According to ML-r2SCAN with HSE06's shift, Si$_{0.59}$B$_{0.22}$Ba$_{0.19}$O$_{0.922}$N$_{0.519}$ glass (remark: a learned potential made the glass; this method failed a lab check) has a predicted Tauc gap of 5.06 eV.

According to ML-r2SCAN with HSE06's shift, Bi$_{44}$Ga$_{31}$Se$_{25}$ glass (remark: a learned potential made the glass; this method failed a lab check) has a predicted Tauc gap of 0.61 eV.

At the ML-r2SCAN with HSE06's shift level, 92.9HfO$_{2}$-5.1ZnO-2Al$_{2}$O$_{3}$ glass (mol%) (remark: a learned potential made the glass; this method failed a lab check) shows a predicted Tauc gap of 5.44 eV.

According to ML-r2SCAN with HSE06's shift, 71.8TiO$_{2}$-12.2P$_{2}$O$_{5}$-10.3Al$_{2}$O$_{3}$-5.8Nb$_{2}$O$_{5}$ glass (mol%) (remark: a learned potential made the glass; this method failed a lab check) has a predicted Tauc gap of 4.18 eV.

According to ML-r2SCAN with HSE06's shift, amorphous Zn90Pb10 oxide (remark: a learned potential made the glass; this method failed a lab check) has a predicted Tauc gap of 2.24 eV.

According to ML-r2SCAN with HSE06's shift, 57SiO$_{2}$-43HfO$_{2}$ glass (mol%) (remark: a learned potential made the glass; this method failed a lab check) has a predicted Tauc gap of 6.08 eV.

According to ML-r2SCAN with HSE06's shift, Ge$_{28}$In$_{28}$S$_{37}$Se$_{7}$ glass (remark: a learned potential made the glass; this method failed a lab check) has a predicted Tauc gap of 0.64 eV.

At the ML-r2SCAN with HSE06's shift level, 58.2SiO$_{2}$-21.2Al$_{2}$O$_{3}$-20.6TiO$_{2}$ glass (mol%) (remark: a learned potential made the glass; this method failed a lab check) shows a predicted Tauc gap of 4.49 eV.

According to ML-r2SCAN with HSE06's shift, Hf$_{0.58}$Sc$_{0.27}$Al$_{0.15}$O$_{0.716}$N$_{0.716}$ glass (remark: a learned potential made the glass; this method failed a lab check) has a predicted Tauc gap of 3.35 eV.

At the ML-r2SCAN with HSE06's shift level, Ta$_{0.53}$Hf$_{0.47}$O$_{1.647}$N$_{0.412}$ glass (remark: a learned potential made the glass; this method failed a lab check) shows a predicted Tauc gap of 3.73 eV.

According to ML-r2SCAN with HSE06's shift, 40.6Ta$_{2}$O$_{5}$-31.6BaO-9.8La$_{2}$O$_{3}$-18SiO$_{2}$ glass (mol%) (remark: a learned potential made the glass; this method failed a lab check) has a predicted Tauc gap of 5.05 eV.

According to ML-r2SCAN with HSE06's shift, Sb$_{63}$Ge$_{7}$S$_{30}$ glass (remark: a learned potential made the glass; this method failed a lab check) has a predicted Tauc gap of 0.37 eV.

According to ML-r2SCAN with HSE06's shift, 56.4B$_{2}$O$_{3}$-14.5P$_{2}$O$_{5}$-29.1TiO$_{2}$ glass (mol%) (remark: a learned potential made the glass; this method failed a lab check) has a predicted Tauc gap of 4.64 eV.

At the ML-r2SCAN with HSE06's shift level, Ge$_{28}$Si$_{35}$Se$_{37}$ glass (remark: a learned potential made the glass; this method failed a lab check) shows a predicted Tauc gap of 1.13 eV.

At the ML-r2SCAN with HSE06's shift level, 77Ta$_{2}$O$_{5}$-23ZnO glass (mol%) (remark: a learned potential made the glass; this method failed a lab check) shows a predicted Tauc gap of 4.67 eV.

According to ML-r2SCAN with HSE06's shift, P$_{14}$As$_{3}$Se$_{83}$ glass (remark: a learned potential made the glass; this method failed a lab check) has a predicted Tauc gap of 1.50 eV.

According to ML-r2SCAN with HSE06's shift, amorphous Y83Si17 oxynitride with 25% N (remark: a learned potential made the glass; this method failed a lab check) has a predicted Tauc gap of 3.78 eV.

According to ML-r2SCAN with HSE06's shift, 65.8Ta$_{2}$O$_{5}$-14.4La$_{2}$O$_{3}$-19.8SiO$_{2}$ glass (mol%) (remark: a learned potential made the glass; this method failed a lab check) has a predicted Tauc gap of 4.82 eV.

At the ML-r2SCAN with HSE06's shift level, amorphous In12Ge6Sn10Se72 (remark: a learned potential made the glass; this method failed a lab check) shows a predicted Tauc gap of 1.23 eV.

At the ML-r2SCAN with HSE06's shift level, Si$_{0.52}$Ta$_{0.34}$Al$_{0.14}$O$_{0.84}$N$_{0.84}$ glass (remark: a learned potential made the glass; this method failed a lab check) shows a predicted Tauc gap of 3.62 eV.

According to ML-r2SCAN with HSE06's shift, amorphous Sn28Ge16Se56 (remark: a learned potential made the glass; this method failed a lab check) has a predicted Tauc gap of 1.12 eV.

At the ML-r2SCAN with HSE06's shift level, Si$_{0.67}$La$_{0.33}$O$_{1.289}$N$_{0.364}$ glass (remark: a learned potential made the glass; this method failed a lab check) shows a predicted Tauc gap of 5.05 eV.

At the ML-r2SCAN with HSE06's shift level, Sb$_{13}$Ge$_{13}$Se$_{51}$S$_{23}$ glass (remark: a learned potential made the glass; this method failed a lab check) shows a predicted Tauc gap of 1.70 eV.

According to ML-r2SCAN with HSE06's shift, Si$_{0.53}$Ba$_{0.47}$O$_{0.83}$N$_{0.467}$ glass (remark: a learned potential made the glass; this method failed a lab check) has a predicted Tauc gap of 3.95 eV.

According to ML-r2SCAN with HSE06's shift, Te$_{59}$As$_{13}$S$_{14}$Se$_{14}$ glass (remark: a learned potential made the glass; this method failed a lab check) has a predicted Tauc gap of 0.69 eV.

According to ML-r2SCAN with HSE06's shift, amorphous Hf62Ti20Al18 oxide (remark: a learned potential made the glass; this method failed a lab check) has a predicted Tauc gap of 4.31 eV.

At the ML-r2SCAN with HSE06's shift level, amorphous Si42Sr39P19 oxide (remark: a learned potential made the glass; this method failed a lab check) shows a predicted Tauc gap of 6.56 eV.

At the ML-r2SCAN with HSE06's shift level, Ag$_{8}$Sb$_{10}$Te$_{60}$Se$_{22}$ glass (remark: a learned potential made the glass; this method failed a lab check) shows a predicted Tauc gap of 0.46 eV.

According to ML-r2SCAN with HSE06's shift, 71.8TeO$_{2}$-28.2Ta$_{2}$O$_{5}$ glass (mol%) (remark: a learned potential made the glass; this method failed a lab check) has a predicted Tauc gap of 3.85 eV.

At the ML-r2SCAN with HSE06's shift level, Ge$_{3}$Se$_{97}$ glass (remark: a learned potential made the glass; this method failed a lab check) shows a predicted Tauc gap of 1.50 eV.

According to ML-r2SCAN with HSE06's shift, amorphous C54Zr31La15 oxide (remark: a learned potential made the glass; this method failed a lab check) has a predicted Tauc gap of 5.43 eV.

According to ML-r2SCAN with HSE06's shift, amorphous Si59Al21Hf20 oxide (remark: a learned potential made the glass; this method failed a lab check) has a predicted Tauc gap of 6.25 eV.